Surrogate-model predictions

ML-predicted HSE06 gives a complex of a Sn_Si substitution and titanium in place of one carbon atom in 4H-SiC a binding energy (attraction positive) for Sn_Si(0) + Ti_C(-1) → Sn_Si–Ti_C(-1) of 0.21 eV.
ML-estimated HSE06 predicts that interstitial K paired with Fe occupying one Ga site at nearest-neighbour distance in beta-Ga2O3 (space group C2/m) has a binding energy (positive if they attract) (between neutral defects) of 1.09 eV.
ML-predicted HSE06 predicts that a nearest-neighbor pair of Si in place of one Ga atom and Re at a Ga site in InGaZnO4 (space group P2/m) (an ordered alloy) has an equilibrium binding energy at mid-gap of -0.78 eV.
ML-predicted HSE06 gives the O_N substitutional defect in the first coordination shell of the W_Ga substitutional defect in wurtzite GaN (space group P63mc) a fixed-charge binding energy (q = 0) of 0.61 eV.
surrogate HSE06 gives the S_N-Ni_i pair in orthorhombic Si2N2O a binding energy (Fermi level at the valence band's top) of -1.22 eV.
ML-predicted HSE06 gives a nearest-neighbor pair of a Cl_i interstitial and C replacing a Ga atom in zinc-blende GaAs a binding energy (positive if they attract) (C_Ga(+1) + Cl_i(+1) → C_Ga–Cl_i(+2)) of 0.54 eV.
surrogate HSE06 predicts that the V_O-Na_i complex in α-quartz SiO2 has a E_B (neutral) of 1.35 eV.
ML-r2SCAN predicts that the Se_O-V_O pair in charge state -2 in HfO2 (space group Pca21) (polar orthorhombic) has a rate-limiting migration barrier of 3.28 eV.
surrogate HSE06 predicts that Fe on Al's site next to a vacancy of N in wurtzite AlN (space group P63mc) has a pair binding energy at total charge -2 of 1.5 eV.
surrogate HSE06 predicts that a complex of the Mn-on-La substitution and Ag occupying one Al site at nearest-neighbour separation in rhombohedral LaAlO3 has a binding energy (positive if they attract) (Ag_Al(0) + Mn_La(+1) → Ag_Al–Mn_La(+1)) of 0.82 eV.
ML-predicted HSE06 predicts that the Y_La-N_i complex in hexagonal La2O3 (space group P-3m1) has a binding energy of the pair in charge state -1 of 0.22 eV.
ML-HSE06 predicts that the Mg_Cu-Ni_Cu pair in Cu2O (space group Pn-3m) has a binding energy of the -1 complex of 0.28 eV.
ML-estimated HSE06 predicts that S on O's site next to interstitial F in bixbyite In2O3 (remark: shallow levels aren't counted) has a ε(+1/-1) above the valence band maximum of 2.07 eV.
ML-predicted HSE06 gives Be_i in charge state +2 in LiTaO3 (rhombohedral) a diffusion barrier of 1.23 eV.
ML-HSE06 gives the 1NN complex of substitutional Mo on the Sn site with substitutional F on the O site in rutile SnO2 (remark: shallow levels aren't counted) a transition level above valence band (+3/+2) of 1.61 eV.
ML-r2SCAN gives Cl migration by the interstitial mechanism in Si (space group Fd-3m) (diamond-cubic, charge -1) a migration barrier of 1.2 eV.
ML-estimated r²SCAN gives interstitial vanadium diffusion in zinc-blende boron arsenide (space group F-43m) (charge state +4) a migration barrier of 2.48 eV.
estimated HSE06 gives Sr at a site normally held by Mg directly beside the N_O substitutional defect in MgO (space group Fm-3m) (remark: shallow levels aren't counted) a position of the +2/+1 level above the VBM of 0.51 eV.
estimated HSE06 predicts that Y replacing a Ca atom beside C at a F site in CaF2 (space group Fm-3m) (remark: shallow levels aren't counted) has a transition level below conduction band (+2/+1) of 5.4 eV.
estimated HSE06 predicts that Ba on Zr's site next to Si on Zr's site in m-ZrO2 has a binding energy (positive if they attract) (Fermi level at the host's own trapped hole's level) of 0.96 eV.
ML-predicted r2SCAN predicts that I_Co with a neighbouring V_Co in hcp Co has a rate-limiting migration barrier of 1.01 eV.
surrogate HSE06 predicts that Hf on Si's site next to interstitial O in zinc-blende SiGe (an ordered alloy) has a binding energy in the neutral charge state of 0.41 eV.
ML-estimated HSE06 predicts that potassium at a hafnium site paired with a missing oxygen atom in Hf0.5Zr0.5O2 in hafnia's polar orthorhombic form, with Hf and Zr in alternate (001) planes has a binding energy (positive if they attract) (K_Hf(-3) + v_O(-2) → K_Hf–v_O(-5)) of 0.02 eV.
ML-HSE06 predicts that P on O's site next to interstitial Cl in theta-Al2O3 has a binding energy of the pair in charge state +1 of 1.72 eV.